Machine-learning estimates, not calculations

formula, functional, work of separation [J/m²]
trigonal Ta₂C (01-11)/orthorhombic Fe₃Al₂Si₄ (001) interface, estimated r2SCAN+rVV10, 4.1
hexagonal Ru (10-11)/fluorite-type NiSi₂ (110) interface, estimated r2SCAN+rVV10, 4.5
orthorhombic InPO₄ (001)/cubic TlBr (110) interface, estimated r2SCAN+rVV10, 0.9
D8m V₅Si₃ (100)/cubic Mo₃Si (100) interface, estimated r2SCAN+rVV10, 5.2